Rough figures, taken from calculations and perturbed at random.

As for Tl(0001) in contact with TaN(110) (rock salt type), the work of separation (WoS) with approximate r²SCAN+rVV10 comes out at 1.69 J/m^2.
Note on the In₀.₈₁₂₅Al₀.₁₈₇₅As₀.₄₃₇₅P₀.₅₆₂₅/InP interface (substrate: InP(001)): conduction band offset (InP relative to In₀.₈₁₂₅Al₀.₁₈₇₅As₀.₄₃₇₅P₀.₅₆₂₅) with approximate HSE06 + SOC is 0.35 eV.
For the E_b for (Ca_Ga–Si_Ga) (q = 0) from Ca_Ga (q = -1) + Si_Ga (q = +1) (positive = bound) of the Ca_Ga–Si_Ga complex in GaN, approximate r2SCAN meta-GGA yields 0.5 eV.
According to approximate HSE06 hybrid DFT, the E_b for neutral defects (positive = bound) for the La_Al–La_Al complex in sapphire (Al₂O₃) equals 0.39 eV.
The approximate HSE06 hybrid DFT data give the E_b for (Al_Ga–N_O) (q = -1) from Al_Ga (q = 0) + N_O (q = -1) (positive = bound) for the Al_Ga–N_O complex in monoclinic Ga₂O₃ as about -0.40 eV.
For the cubic ZrOS(110)/cubic ZnGa₂O₄(110) interface, we find the approximate r²SCAN+rVV10 with HSE06 band edges valence band offset (ZrOS relative to ZnGa₂O₄) to be about 1.3 eV.
In approximate r²SCAN+rVV10 with HSE06 band edges, the valence band offset (Ag₂BaGeS₄ relative to MgTa₂O₆) associated with the tetragonal Ag₂BaGeS₄(001)/tetragonal MgTa₂O₆(100) interface is 2.45 eV.
Approximate r2SCAN meta-GGA | the Al_Zr–Ti_Hf complex in monoclinic HfO₄Zr (Pc, an ordered alloy) | E_b for (Al_Zr–Ti_Hf) (q = -3) from Al_Zr (q = -1) + Ti_Hf (q = -2) (positive = bound) | -0.2 eV
We report the approximate r2SCAN meta-GGA upper bound on the 3D migration barrier for Li diffusing interstitially in α-quartz GeO₂ (+1 charge state) as about 0.96 eV.
With approximate HSE06 hybrid DFT, the relative solute energy in bulk Si₀.₅Ge₀.₅ (solute in bulk Si taken as zero) for interfacial Cl_i in Si₀.₅Ge₀.₅/Si(001) (1.69×10¹⁴ per cm²) (remark: the alloy is an ordered stand-in) is about -0.07 eV.
In this work, the upper bound on the 3D migration barrier for Br diffusing interstitially in tetragonal OSn (+1 charge state) at the approximate r2SCAN meta-GGA level is about 2.39 eV.
The per-defect segregation energy for a Σ9(114) grain boundary in Cu with S for its roomy atom, according to approximate r2SCAN meta-GGA, is -0.3 eV.
The value we adopt for the approximate HSE06 + SOC conduction band offset (In₀.₅₆₂₅Al₀.₁₂₅Ga₀.₃₁₂₅As₀.₂₅Sb₀.₇₅ relative to InAs) of the InAs/In₀.₅₆₂₅Al₀.₁₂₅Ga₀.₃₁₂₅As₀.₂₅Sb₀.₇₅ interface (substrate: GaSb(001)) is about 0.62 eV.
The approximate HSE06 hybrid DFT functional places the E_b for neutral defects (positive = bound) for the Si_Hf–Si_Hf complex in ferroelectric orthorhombic HfO₂ at 1.28 eV.
Turning to cubic Ag₂O(110) contacted by cubic FeNi₃(110) (remark: this method failed a lab check: a barrier's change between two metals on one substrate), the approximate r²SCAN+rVV10 with HSE06 band edges n-SBH amounts to about -0.48 eV.
